Estimates for ideal, clean interfaces

1. tetragonal AgGaSe₂(101) on a cubic BP(110) substrate: ML-estimated r2SCAN+rVV10 work of interfacial separation 0.8 J/m^2
2. trigonal Ni₂In₃(0001) on a tetragonal Mo₂B(101) substrate: ML-estimated r2SCAN+rVV10 work of interfacial separation 3 J/m^2
3. Fe(110)–ZrO₂(111) (baddeleyite structure) interface: ML-estimated r2SCAN+rVV10 (remark: this method failed a lab check: a work of adhesion's change between two substrates) work of separation (WoS) 1.5 J/m^2
4. I4/mmm TiH2(112) on Pnma NdRhO3(100): ML-estimated r2SCAN+rVV10 (remark: this method failed a lab check: work of separation) work of interfacial separation 3.5 J/m^2
5. tetragonal V₃B₂(100) on a tetragonal PbClF(001) substrate: ML-estimated r2SCAN+rVV10 (remark: this method failed a lab check: work of separation) work of interfacial separation 1.6 J/m^2
6. tetragonal W₂B(211) on a tetragonal LaOBr(001) substrate: ML-estimated r2SCAN+rVV10 (remark: this method failed a lab check: work of separation) work of interfacial separation 0.5 J/m^2
7. tetragonal FePt(100) on a γ-Sr₂GeSe₄(100) substrate: ML-estimated r2SCAN+rVV10 (remark: this method failed a lab check: work of separation) work of interfacial separation 1.4 J/m^2
8. trigonal Ta₂C(0001) on an α-B₆O(01-12) substrate: ML-estimated r2SCAN+rVV10 (remark: this method failed a lab check: work of separation) work of interfacial separation 4.2 J/m^2
9. I41md NbP(001) on Fm-3m YSe(100): ML-estimated r2SCAN+rVV10 work of interfacial separation 2.2 J/m^2
10. B2 YbIn(111) on a bct In(101) substrate: ML-estimated r2SCAN+rVV10 work of interfacial separation 1.7 J/m^2
11. rhombohedral Ba₃As₂O₈(01-12) on a cubic Ge(110) substrate: ML-estimated r2SCAN+rVV10 work of interfacial separation 0.8 J/m^2
12. cubic Laves phase LuIr₂(100) on a rhombohedral MgTiO₃(01-12) substrate: ML-estimated r2SCAN+rVV10 (remark: this method failed a lab check: work of separation) work of interfacial separation 2.4 J/m^2